# Learned estimates of DFT results (not calculations)

When orthorhombic HfV₂C₄ in Immm is calculated with ML-r2SCAN, the estimated electronic band gap is 0.00 eV.